Surrogate-model predictions

ML-estimated HSE06 predicts that In on Al's site next to Li on Al's site in alpha-Al2O3 (R-3c) (remark: shallow levels aren't counted) has a transition level above valence band (+1/0) of 0.75 eV.
surrogate HSE06 predicts that a boron-on-silicon substitution paired with a hafnium-on-carbon substitution in 4H-carborundum (remark: shallow levels aren't counted) has a transition level above valence band (0/-1) of 2.21 eV.
ML-estimated HSE06 predicts that Be on Sn's site next to Zr on Sn's site in α-SnO (P4/nmm) (remark: shallow levels aren't counted) has a transition level above valence band (-1/-2) of 0.6 eV.
ML-predicted HSE06 predicts that a barium-on-calcium substitution paired with a nitrogen-on-fluorine substitution in fluorite calcium difluoride (remark: shallow levels aren't counted) has a transition level above valence band (+4/+3) of 0.36 eV.
surrogate HSE06 predicts that a barium-on-boron substitution paired with a phosphorus-on-boron substitution in cubic boron nitride (F-43m, #216) (remark: shallow levels aren't counted) has a transition level above valence band (+1/-1) of 4.87 eV.
ML-predicted HSE06 predicts that a fluorine-on-oxygen substitution paired with a tin-on-zirconium substitution in m-zirconium(IV) oxide (remark: shallow levels aren't counted) has a transition level above valence band (+1/-1) of 3.87 eV.
ML-estimated HSE06 gives a beryllium-on-indium substitution paired with the hydrogen interstitial in bixbyite diindium trioxide (remark: shallow levels aren't counted) a transition level above valence band (+1/0) of 0.69 eV.
ML-HSE06 predicts that a calcium-on-tin substitution paired with a zinc-on-tin substitution in rutile tin(IV) oxide (remark: shallow levels aren't counted) has a transition level above valence band (-2/-3) of 2.07 eV.
ML-estimated HSE06 gives an antimony-on-zirconium substitution paired with a zirconium vacancy in monoclinic hafnium zirconate (Pc, #7) (an ordered alloy) (remark: shallow levels aren't counted) a transition level above valence band (0/-1) of 1.71 eV.
surrogate HSE06 gives a chlorine-on-oxygen substitution paired with a nitrogen-on-oxygen substitution in cubic yttrium sesquioxide (remark: shallow levels aren't counted) a transition level above valence band (+4/+3) of 1.06 eV.
ML-estimated HSE06 gives a cadmium-on-zirconium substitution paired with an antimony-on-zirconium substitution in zircon-type ZrSiO4 (remark: shallow levels aren't counted) a transition level above valence band (+1/0) of 0.54 eV.
ML-estimated HSE06 gives an indium-on-zinc substitution paired with a phosphorus-on-zinc substitution in zinc monoxide (remark: shallow levels aren't counted) a transition level above valence band (+4/+2) of 1.27 eV.
ML-predicted HSE06 predicts that a lanthanum-on-germanium substitution paired with a silicon-on-oxygen substitution in α-quartz germanium(IV) oxide (remark: shallow levels aren't counted) has a transition level above valence band (+4/+3) of 0.62 eV.
ML-HSE06 predicts that a lithium-on-titanium substitution paired with the carbon interstitial in anatase titanium(IV) oxide (I4_1/amd, #141) (remark: shallow levels aren't counted) has a transition level above valence band (+3/+1) of 1.11 eV.
surrogate HSE06 gives an arsenic-on-nitrogen substitution paired with a hafnium-on-aluminum substitution in aluminium nitride (remark: shallow levels aren't counted) a transition level above valence band (+4/+3) of 0.14 eV.
surrogate HSE06 predicts that Ca on Ce's site next to P on O's site in ceria (CeO2) (Fm-3m) (remark: shallow levels aren't counted) has a transition level above valence band (+5/+3) of 1.47 eV.
surrogate HSE06 predicts that a sodium-on-boron substitution paired with an yttrium-on-boron substitution in cubic boron monoarsenide (remark: shallow levels aren't counted) has a transition level above valence band (0/-1) of 0.91 eV.
estimated HSE06 gives a gallium-on-oxygen substitution paired with a phosphorus-on-oxygen substitution in bixbyite scandium sesquioxide (remark: shallow levels aren't counted) a transition level above valence band (-3/-4) of 5.58 eV.
surrogate HSE06 gives indium on a lattice site paired with magnesium on a lattice site in germanium (remark: shallow levels aren't counted) a transition level above valence band (-1/-2) of 0.34 eV.
ML-HSE06 gives Ga on O's site next to N on O's site in Si2N2O (Cmc21) (remark: shallow levels aren't counted) a transition level above valence band (-3/-4) of 6.23 eV.
surrogate HSE06 predicts that a boron-on-silicon substitution paired with a silicon vacancy in alpha-quartz silicon(IV) oxide (P3_221, #154) (remark: shallow levels aren't counted) has a transition level above valence band (-3/-4) of 6.03 eV.
surrogate HSE06 gives a silicon-on-oxygen substitution paired with a zirconium-on-hafnium substitution in baddeleyite-type hafnium(IV) oxide (remark: shallow levels aren't counted) a transition level above valence band (+4/+2) of 2.66 eV.
estimated HSE06 predicts that Si on C's site next to interstitial N in C (Fd-3m) (remark: shallow levels aren't counted) has a transition level above valence band (0/-1) of 3.1 eV.
surrogate HSE06 gives Ti on O's site next to interstitial Fe in tetragonal SrTiO3 (I4/mcm) (remark: shallow levels aren't counted) a transition level above valence band (+3/+2) of 2.66 eV.
estimated HSE06 predicts that Li on Ga's site next to interstitial Co in beta-Ga2O3 (C2/m) (remark: shallow levels aren't counted) has a transition level above valence band (+2/+1) of 0.53 eV.
ML-predicted HSE06 gives a carbon-on-zinc substitution paired with the fluorine interstitial in cubic zinc monosulfide (remark: shallow levels aren't counted) a transition level above valence band (+1/-1) of 2.11 eV.
ML-HSE06 predicts that a carbon-on-gallium substitution paired with a titanium-on-gallium substitution in gallium mononitride (remark: shallow levels aren't counted) has a transition level above valence band (+1/0) of 2.99 eV.
estimated HSE06 predicts that a vacancy paired with the vanadium interstitial in elemental silicon (remark: shallow levels aren't counted) has a transition level above valence band (0/-1) of 0.76 eV.
surrogate HSE06 predicts that an antimony-on-beryllium substitution paired with the hydrogen interstitial in bromellite (beryllium monoxide) (remark: shallow levels aren't counted) has a transition level above valence band (0/-2) of 7.55 eV.
ML-predicted HSE06 gives Cd on Ga's site next to K on Ga's site in zinc-blende GaAs (F-43m) (remark: shallow levels aren't counted) a transition level above valence band (0/-1) of 0.21 eV.
estimated HSE06 gives a fluorine-on-germanium substitution paired with a tin-on-silicon substitution in zinc-blende SiGe (F-43m, #216) (an ordered alloy) (remark: shallow levels aren't counted) a transition level above valence band (+1/0) of 0.76 eV.
ML-HSE06 predicts that a gallium-on-molybdenum substitution paired with a phosphorus-on-sulfur substitution in molybdenite (moly disulfide) (P6_3/mmc, #194) (remark: shallow levels aren't counted) has a transition level above valence band (0/-1) of 0.23 eV.